Machine-learning estimates, not calculations

Formula & Method & Remark & Result \\
\hline
R-3 MgPSe3(0001) on C2/m AlNbO4(001) & surrogate r²SCAN+rVV10 & - & work of separation per unit area 0.24 J m-2 \\
C15 YPt$_2$(111)/rhombohedral Pt$_3$Te$_4$(0001) junction & surrogate r²SCAN+rVV10 & - & work of separation per unit area 1.77 J m-2 \\
I4/mmm NbPd3(112) on P63/mmc Co(0001) & surrogate r²SCAN+rVV10 & - & work of separation per unit area 3.98 J m-2 \\
Cu$_3$Au(111) in contact with anatase-type TiO$_2$(101) & surrogate r²SCAN+rVV10 & this method failed a lab check: a work of adhesion's change between two substrates & interface separation energy 0.72 J m-2 \\
TiN(001) in contact with PbO(001) & surrogate r²SCAN+rVV10 & this method failed a lab check: a work of adhesion's change between two substrates & interface separation energy 0.53 J m-2 \\
tetragonal CoSn$_2$(100)/hexagonal Hf(0001) junction & surrogate r²SCAN+rVV10 & - & work of separation per unit area 2.79 J m-2 \\
cubic Sc$_3$InN(111)/hexagonal Mo$_2$GaC(0001) junction & surrogate r²SCAN+rVV10 & - & work of separation per unit area 4.69 J m-2 \\
orthorhombic FeAl$_6$(001)/fcc Pd(111) junction & surrogate r²SCAN+rVV10 & - & work of separation per unit area 4.59 J m-2 \\